These calculated values have been blurred a little, so none is exact.

If approximate r2SCAN+rVV10 with HSE06 band edges is used for monolayer PtSTe stacked on monolayer WSe<sub>2</sub>, the resulting CBO (top layer relative to the bottom layer) is -0.13 eV.
If approximate r2SCAN+rVV10 with HSE06 band edges is used for WTeSe on MoTe2, the resulting CBO (top layer relative to the bottom layer) is 0.09 eV.
In the case of monolayer InOBr stacked on monolayer ZrSeS, the CBO (top layer relative to the bottom layer) from approximate r2SCAN+rVV10 with HSE06 band edges is about 0.58 eV.
In the approximate r2SCAN+rVV10 with HSE06 band edges description of monolayer MoTeS stacked on monolayer HgI<sub>2</sub>, the CBO (top layer relative to the bottom layer) is -0.34 eV.
For monolayer ZrSSe stacked on monolayer HfSe<sub>2</sub>, approximate r2SCAN+rVV10 with HSE06 band edges gives the CBO (top layer relative to the bottom layer) as 0.01 eV.
Question: For Sb2Te2Se on SiH, what is the CBO (top layer relative to the bottom layer) in approximate r2SCAN+rVV10 with HSE06 band edges? Answer: about -2.02 eV.
Checked the approximate r2SCAN+rVV10 with HSE06 band edges CBO (top layer relative to the bottom layer) for monolayer WTe<sub>2</sub> stacked on monolayer HfSe<sub>2</sub> (remark: unreliable, as it has next to no gap) and got 0.67 eV.
The CBO (top layer relative to the bottom layer) for monolayer WSTe stacked on monolayer PdS<sub>2</sub>, according to approximate r2SCAN+rVV10 with HSE06 band edges, is about 1.49 eV.
For the CBO (top layer relative to the bottom layer) for PdSe2 on WSSe, the approximate r2SCAN+rVV10 with HSE06 band edges value is about -0.52 eV.
The table lists the approximate r2SCAN+rVV10 with HSE06 band edges CBO (top layer relative to the bottom layer) for monolayer Bi<sub>2</sub>Te<sub>3</sub> stacked on monolayer SnS (remark: unreliable, as it has next to no gap) as about -1.64 eV.
If you need the CBO (top layer relative to the bottom layer) for monolayer In2Se3-tet stacked on monolayer MoSeTe, approximate r2SCAN+rVV10 with HSE06 band edges gives about -0.66 eV.
Our approximate r2SCAN+rVV10 with HSE06 band edges estimate of the CBO (top layer relative to the bottom layer) for monolayer W<sub>0.75</sub>Mo<sub>0.25</sub>S<sub>2</sub> stacked on monolayer MoTe<sub>2</sub> is about 0.01 eV.
